These calculated values have been blurred a little, so none is exact

When C_O-V_O in orthorhombic HfO2 (hafnia) (space group #29) is calculated with approximate DFT-HSE06, the binding energy of the complex (C_O^• + V_O^•• -> (C_O-V_O)^•••, energy cost of separating the pair) is 0.75 eV.
We ran approximate DFT-HSE06 on S_O-V_Si in α-quartz silicon dioxide (space group #154) and found that its binding energy of the complex (neutral defects, energy cost of separating the pair) is 6.89 eV.
When Ge on C's site next to O on C's site in C (space group Fd-3m) is calculated with approximate DFT-HSE06, the binding energy of the complex (Ge_C^× + O_C^× -> (Ge_C-O_C)^×, energy cost of separating the pair) is 2.03 eV.
We ran approximate DFT-HSE06 on Ca_Al-V_Al in alpha-aluminum oxide (remark: Ca_Al–v_Al can rearrange into a lower defect; v_Al can rearrange into a lower defect) and found that its binding energy of the complex (Ca_Al′ + V_Al′′ -> (Ca_Al-V_Al)′′′, energy cost of separating the pair) is 0.13 eV.
When Ge_Ga-Zn_Ga in β-gallium(III) oxide is calculated with approximate DFT-HSE06, the binding energy of the complex (Ge_Ga^• + Zn_Ga′ -> (Ge_Ga-Zn_Ga)^×, energy cost of separating the pair) is 0.86 eV.
We ran approximate DFT-HSE06 on O on N's site next to a vacancy of B in h-BN (space group P63/mmc) (remark: v_B can rearrange into a lower defect) and found that its binding energy of the complex (O_N^• + V_B′′ -> (O_N-V_B)′, energy cost of separating the pair) is 4.98 eV.
We ran approximate DFT-HSE06 on V_Ca-V_F in cubic CaF2 (calcium fluoride) (space group #225) (remark: the host may rearrange around v_Ca–v_F(+2); a lower state of v_Ca–v_F(+2) may be missing; the host may rearrange around v_Ca(+1); a lower state of v_Ca(+1) may be missing) and found that its binding energy of the complex (V_Ca^• + V_F^• -> (V_Ca-V_F)^••, energy cost of separating the pair) is 0.02 eV.
When Mg_Ga-Sn_Ga in cubic gallium(III) arsenide is calculated with approximate DFT-HSE06, the binding energy of the complex (Mg_Ga′ + Sn_Ga^• -> (Mg_Ga-Sn_Ga)^×, energy cost of separating the pair) is 0.2 eV.
We ran approximate DFT-HSE06 on Hf_Al-Zr_Al in wurtzite aluminum nitride and found that its binding energy of the complex (Hf_Al^• + Zr_Al^• -> (Hf_Al-Zr_Al)^••, energy cost of separating the pair) is -0.55 eV.
When Si_In-Si_In in bixbyite indium(III) oxide (space group #206) is calculated with approximate DFT-HSE06, the binding energy of the complex (n-type limit, EF = Ec, energy cost of separating the pair) is 0.26 eV.
When Cl_S-V_S in 2H-molybdenum disulphide is calculated with approximate DFT-HSE06, the binding energy of the complex (Cl_S^• + V_S′ -> (Cl_S-V_S)^×, energy cost of separating the pair) is 0.94 eV.
We ran approximate DFT-HSE06 on Sn on Ga's site next to Sn on Ga's site in InGaZnO4 (space group P2/m) (an ordered alloy) and found that its binding energy of the complex (EF = Ev + Eg/2, energy cost of separating the pair) is -0.26 eV.
When Ga on Si's site next to Mg on Si's site in 4H-SiC (space group P63mc) is calculated with approximate DFT-HSE06, the binding energy of the complex (Ga_Si′ + Mg_Si′′ -> (Ga_Si-Mg_Si)′′′, energy cost of separating the pair) is -1.12 eV.
When Al_Si-Au_Si in diamond cubic silicon is calculated with approximate DFT-HSE06, the binding energy of the complex (Al_Si′ + Au_Si^• + h⁺ -> (Al_Si-Au_Si)^•, energy cost of separating the pair) is 1.34 eV.
When Hf_Si-Hf_Si in β-silicon nitride is calculated with approximate DFT-HSE06, the binding energy of the complex (Hf_Si^× + Hf_Si^× -> (Hf_Si-Hf_Si)^×, energy cost of separating the pair) is -0.4 eV.
We ran approximate DFT-HSE06 on Mg_Ga-V_Ga in cubic gallium(III) phosphide (remark: Mg_Ga–v_Ga(-1) can rearrange into a lower defect; Mg_Ga–v_Ga can rearrange into a lower defect; v_Ga can rearrange into a lower defect) and found that its binding energy of the complex (Mg_Ga′ + V_Ga^× -> (Mg_Ga-V_Ga)′, energy cost of separating the pair) is 0.47 eV.
When Fe_Ga-V_Ga in wurtzite gallium(III) nitride is calculated with approximate DFT-HSE06, the binding energy of the complex (Fe_Ga^× + V_Ga^• -> (Fe_Ga-V_Ga)^•, energy cost of separating the pair) is -0.12 eV.
When Al on Sc's site next to a vacancy of Sc in cubic Sc2O3 (space group Ia-3) is calculated with approximate DFT-HSE06, the binding energy of the complex (Al_Sc^× + V_Sc^× -> (Al_Sc-V_Sc)^×, energy cost of separating the pair) is 0.59 eV.
We ran approximate DFT-HSE06 on C on O's site next to F on O's site in monoclinic ZrO2 (space group P21/c) and found that its binding energy of the complex (C_O′′ + F_O^• -> (C_O-F_O)′, energy cost of separating the pair) is 0.66 eV.
When Al_Si-F_O in zircon (ZrSiO4) is calculated with approximate DFT-HSE06, the binding energy of the complex (neutral defects, energy cost of separating the pair) is 6.32 eV.
When Ga on Hf's site next to Y on Hf's site in HfZrO4 (space group Pc) (an ordered alloy) is calculated with approximate DFT-HSE06 (remark: the host may rearrange around Ga_Hf–Y_Hf(+2); the host may rearrange around Ga_Hf(+1); the host may rearrange around Y_Hf(+1)), the binding energy of the complex (Fermi level at the host's own trapped hole's level, energy cost of separating the pair) is 1.14 eV.
We ran approximate DFT-HSE06 on F_O-V_Mg in periclase (magnesia) and found that its binding energy of the complex (n-type limit, EF = Ec, energy cost of separating the pair) is 1.25 eV.
When Na_Zn-Na_Zn in B4 zinc(II) oxide is calculated with approximate DFT-HSE06 (remark: a level of Na_Zn may be missing), the binding energy of the complex (Na_Zn′ + Na_Zn′ + h⁺ -> (Na_Zn-Na_Zn)′, energy cost of separating the pair) is 0.44 eV.
When F on O's site next to Ga on Sn's site in alpha-SnO (space group P4/nmm) is calculated with approximate DFT-HSE06, the binding energy of the complex (F_O^• + Ga_Sn^• -> (F_O-Ga_Sn)^••, energy cost of separating the pair) is 0.51 eV.
We ran approximate DFT-HSE06 on B on Ge's site next to B on Ge's site in diamond-cubic Ge (space group Fd-3m) and found that its binding energy of the complex (neutral defects, energy cost of separating the pair) is -0.51 eV.
We ran approximate DFT-HSE06 on V_Cd-V_Cd in zinc-blende cadmium telluride (space group #216) (remark: v_Cd–v_Cd(0) can rearrange into a lower defect; the host may rearrange around v_Cd–v_Cd(0); v_Cd–v_Cd can rearrange into a lower defect) and found that its binding energy of the complex (neutral defects, energy cost of separating the pair) is 1.41 eV.